Surrogate-model predictions

Crystal, Functional, Remark, Separation work [J/m^2]
orthorhombic Cu2SnTe3(010) grown on cubic NaBr(100), estimated r2SCAN+rVV10, this method failed a lab check: work of separation, 0.21
rock-salt TbTe(100) grown on hexagonal Be(0001), estimated r2SCAN+rVV10, -, 1.3